About these data: all values are estimated by a machine-learned model of the named method and are neither calculated nor measured. Some random noise has been added.

Modelling the Cr_Si substitutional defect with the Cr-on-Si substitution as its nearest neighbour in SiGe, ordered as zinc blende (the real alloy is random) with estimated HSE06, one finds that the binding energy (drop in energy from two distant neutral defects to one neutral pair) is about 0.36 eV.
Turning to a vacant site bordered by four N in substitutional positions in Si with one vanadium atom in an interstitial position attached (remark: all defects neutral), the estimated HSE06 stepwise interstitial binding energy amounts to -0.1 eV.
The predicted segregation energy per dopant atom for substitutional P at the interface that Si(111) forms with Ru (remark: an idealized interface), using estimated r2SCAN, is -0.8 eV.
System: a single Mo interstitial bound to a vacant site bordered by two B in substitutional positions in silicon; functional: estimated HSE06; neutral-interstitial binding energy: about 3.8 eV.
